Formula	Space group	Theory	G [GPa]
LaPdIn	P6̄2m, hexagonal	ML-r²SCAN	25
La3B5C	P-62m	ML-r²SCAN	75